formula, symmetry, theory, result
WRuAl2, "P4mm, no. 99", ML-r²SCAN, elastic constant C12 129 GPa
LaBe5, "P21/m, no. 11", ML-r²SCAN, interband part of Im ε(ω) at a photon energy of 0.75 eV 36.5